ML estimates for real and hypothetical materials (not calculations).

an ML model of the study of a defect (r²SCAN, against HSE06's band edges, with one trapped carrier's self-interaction removed) predicts that Br on S's site in ZnAlAsS (R3m) (remark: further charges may be stable) has a defect formation energy for a midgap Fermi level, minimized over the allowed atomic chemical potentials of 0.5 eV. ML-r2SCAN meta-GGA predicts that non-crystalline Fe₉₂B₄Nb₄ (remark: a learned potential made the glass; the modulus is about 15% above a fully relaxed glass's) has a Young modulus of 147 GPa. ML-r²SCAN+rVV10 predicts that N₁₈H₂₀O₈P₂Pb (C2) has a hole eff. mass of 8 m0. ML-r2SCAN meta-GGA gives KCaP₃O₉ (P2₁2₁2₁) an electron effective mass m* of 0.5 m0. ML-r2SCAN meta-GGA gives U2RuZn4Ge2 (I4/mmm) a predicted bandgap energy of 0.0 eV. ML-r²SCAN+rVV10 predicts that the (112) surface of AgAl3Sb2Te2 (P-4m2) (from the bulk band edges) has an E_vac − E_VBM of 5.1 eV. ML-r²SCAN+D3 predicts that S₅₉Si₂₄Ge₁₇ glass (remark: a learned potential made the glass) has a predicted band gap (tail states excluded) of 2.4 eV. ML-DD-RSH-CAM predicts that interstitial Si in Ba2Si5N8 (Pmn21) (remark: further charges may be stable) has an E(+/0) - E_VBM of 3.5 eV. ML-r²SCAN+rVV10 gives orthorhombic RuB₂ (100) on top of rhombohedral FeBO₃ (0001) (remark: this method failed a lab check) a W_sep of 1.6 J/m2. ML-r2SCAN meta-GGA gives amorphous SiO₂/HfO₂ with a mixed-oxide dipole layer (50% Ac, 50% Ce, 10.9×10¹⁴ cations/cm²) (remark: a learned potential made the glass; this method failed a lab check; the HfO2 is largely crystalline) a threshold voltage shift ΔV_th of -0.54 V. ML-r²SCAN+U gives Sr14NiCrO16 (Pmmm) a hole eff. mass of 6 m0. ML-r²SCAN+U gives Ti₃Cr₃Mo₃W₂O₂₄ (P1̄) a predicted bandgap energy of 0.9 eV. ML-r²SCAN+rVV10 predicts that B₂O₃-MgO glass (molar ratio 63.9:36.1) (remark: a learned potential made the glass) has an energy of formation of -2.6 eV/atom. ML-r2SCAN meta-GGA gives W₃Se₂S₄ (Cm) (remark: without LO-TO splitting) an ω_max(Γ) of 427 1/cm. ML-HSE06 hybrid DFT predicts that amorphous Te83U17 oxide (remark: a learned potential made the glass) has a predicted E_g including tail states of 3.2 eV. ML-r2SCAN meta-GGA gives amorphous Hf56Ta28Sc9Ti7 oxide (remark: a learned potential made the glass) a static k value of 20. ML-r²SCAN+rVV10 predicts that KTlThS₃ (C2/c) has a hole eff. mass of 1.1 m0. ML-r2SCAN meta-GGA predicts that the (21-31) surface of Ca2BiBr (R-3) has an E_vac − E_VBM of 3.9 eV. ML-BEEF-vdW, on RPBE's structures predicts that ZnW₂N₄ (230) (Pmn2₁) has an energy of adsorption E_ad of oxygen at the BEEF-vdW level of -0.7 eV. ML-r²SCAN with HSE06's shift predicts that amorphous Si64B36 oxynitride with 6% N (remark: a learned potential made the glass; this method failed a lab check) has a predicted Tauc gap of 6.9 eV. ML-RPBE gives fluorite-type nickel disilicide (110) a RPBE-calculated adsorption energy E_ads for CO of -0.8 eV. ML-HSE06 hybrid DFT predicts that ScTiTaO₆ (P4₂nm) has an optical dielectric constant of 4.9. ML-r2SCAN meta-GGA gives Rh₃CoNi₈ (R3m) a heat of formation of 0.0 eV/atom. ML-r2SCAN meta-GGA gives Zr4InAl3 (Pmm2) a heat of formation of -0.5 eV/atom. ML-r2SCAN meta-GGA predicts that MnPt5 (C2/m) has an ω_p of 4.5 eV. ML-r2SCAN meta-GGA gives the (013) surface of Ba4PdBi8 (Pmm2) a meta-GGA (r2SCAN) adsorption energy for *N of 0.9 eV. ML-r²SCAN+rVV10 predicts that R-3c PrAlO3(10-14) on P4mm PbTiO3(100) (remark: this method failed a lab check) has a W_sep of 1.9 J/m2. ML-r²SCAN+rVV10 predicts that Se₄₈S₂₇In₁₅Te₁₀ glass (remark: a learned potential made the glass) has an energy of formation of -0.1 eV/atom. ML-r²SCAN+rVV10 predicts that orthorhombic RuAs₂ (010) on top of body-centered cubic Li (100) (remark: this method failed a lab check) has a W_sep of 2.1 J/m2. ML-r²SCAN+D3 predicts that amorphous Sr36Ga18S31Te15 (remark: a learned potential made the glass) has a ΔE_f of -1.4 eV/atom. ML-HSE06 + SOC gives GaAs/Hg0.3125Zn0.6875S0.5Se0.5 on InP(001) (remark: this method failed a lab check) a valence-band offset (first layer minus the second layer) of 0.8 eV. ML-r²SCAN with HSE06 band edges predicts that a film of LaOs₂ on β-Ga₂O₃ (2̄01) (remark: this method failed a lab check) has a Schottky barrier height for electrons of -0.1 eV.